Estimated by a model fitted to DFT

estimated r²SCAN+rVV10 predicts that rhombohedral RbLaO2(10-14) with a cubic Ar(100) overlayer has a W_sep of 0.1 J/m^2.